ML estimates for real and hypothetical materials (not first-principles results).

Task: estimate the ML-r2SCANh result for weberite-type Sm3TaO7 (space group Cmcm, no. 63).
Answer: electronic part of the relative permittivity (ε_el) 4.18

Q: What does ML-HSE give for monoclinic BaAgZnO3 (space group C2/m, no. 12)?
A: The electronic part of the relative permittivity (ε_el) is 5.96.

Task: estimate the ML-r²SCAN result for Rb3AsSe3 (space group P213).
Answer: optical dielectric constant calculated with r2SCAN 3.76

Task: estimate the ML-r2SCAN+rVV10 and HSE06 result for triclinic C7H12ClO6P (space group P-1, no. 2).
Answer: electronic part of the relative permittivity (ε_el) 2.55

Task: estimate the ML-r²SCAN result for monoclinic KTaCdO4 (space group C2, no. 5).
Answer: electronic part of the relative permittivity (ε_el) 3.34

Task: estimate the ML-HSE result for monoclinic CsVNiH2I5 (space group P2/m, no. 10).
Answer: electronic part of the relative permittivity (ε_el) 4.22

Q: What does ML-r2SCANh give for monoclinic Mg2Ge (space group P21/c, no. 14)?
A: The electronic part of the relative permittivity (ε_el) is 14.4.

Q: What does ML-HSE06, on the structure from r2SCAN+rVV10 give for monoclinic C4H7N3O5S (space group Cc, no. 9)?
A: The electronic contribution to the relative permittivity at the HSE06 level is 2.63.